Estimated by a model fitted to DFT

According to estimated r2SCAN+rVV10, tetragonal TiSb<sub>2</sub>(110) deposited on cubic Co<sub>2</sub>MnGa(110) has a work of separation of 2.62 J/m².

At the estimated r2SCAN+rVV10 level, tetragonal MoSi<sub>2</sub>(110) deposited on cubic VH<sub>2</sub>(111) shows a work of separation of 2.68 J/m².

According to estimated r2SCAN+rVV10, orthorhombic Au<sub>2</sub>O<sub>3</sub>(100) deposited on hexagonal GaN(0001)B has a work of separation of 3.47 J/m².

According to estimated r2SCAN+rVV10, P4/mmm FePd(101) on R-3c LaAlO3(0001) (remark: this method failed a lab check: work of separation) has a work of separation of 1.14 J/m².

At the estimated r2SCAN+rVV10 level, CrB-type NiB(010) deposited on tetragonal TiAl<sub>3</sub>(112) shows a work of separation of 3.16 J/m².

According to estimated r2SCAN+rVV10, cubic LaRu<sub>2</sub>(111) deposited on hexagonal La<sub>10</sub>Si<sub>8</sub>O<sub>3</sub>(10-10) has a work of separation of 2.31 J/m².

According to estimated r2SCAN+rVV10, bcc Nb(110) deposited on cubic FeNi<sub>3</sub>(100) has a work of separation of 5.14 J/m².

According to estimated r2SCAN+rVV10, hexagonal Ti<sub>2</sub>AlC(0001) deposited on D03 LaMg<sub>3</sub>(110) has a work of separation of 2.73 J/m².